monoclinic Ba₂CdBiP (space group P2₁/m, monoclinic), Ba on the Bi site, at the defect's most favorable μ limit by ML-r²SCAN+rVV10 with HSE06 band edges (remark: further charges may be stable) => formation energy with the Fermi level at midgap 2.48 eV